These calculated values have been blurred a little, so none is exact

With approximate hybrid DFT (HSE06), we obtain for a nearest-neighbor B(C)–O(i) pair in 4H-SiC (No. 186) an E_b for B(C)^{1-} + O(i)^{0} ⇌ (B(C)–O(i))^{1-} (energy cost of separating the pair) of 0.41 eV.